* BeSiSr (P6$_{3}$/mmc, #194): ML-r2SCAN, quasi-harmonic to first order r²SCAN orientation-averaged coefficient of linear thermal expansion at 300 K 11.4 10⁻⁶/K
* 3C-SiC(001)/Zr$_{2}$Cu interface: ML-DFT (r2SCAN) energy per unit interface area 1.14 J/m2
* Si$_{0.8}$Sr$_{0.2}$O$_{1.8}$/InP interface: ML-r2SCAN with hybrid band edges (remark: a learned potential made the glass; this method failed a lab check) conduction band offset (Si$_{0.8}$Sr$_{0.2}$O$_{1.8}$ relative to InP) 3.75 eV
* monolayer Bi2Te3 on Cd(0001): ML-r2SCAN+rVV10 with HSE06 band edges (remark: this method failed a lab check) Schottky barrier Φ$_{n}$ -0.80 eV
* OsAsSe (P21/c), temperature: 300: ML-DFT (r2SCAN) lattice contribution to the thermal conductivity at 300 K (directional average, single isotope per element, r2SCAN + BTE) 29.4 W/(m K)
* Ca3Hf2O7 (I4/mmm): ML-r2SCAN0 (remark: without LO-TO splitting) highest phonon wavenumber at q = 0 (without LO–TO splitting) 783 cm⁻¹
* Ca6In3C2N (P41212), Ca and In on each other's sites, charge: 0: ML-DFT (r2SCAN) formation energy of a pair of neighbouring anti-site defects 1.82 eV
* orthorhombic CsO(010) on tetragonal CuGaSe$_{2}$(110): ML-r2SCAN+rVV10 (remark: this method failed a lab check) separation work 0.56 J/m2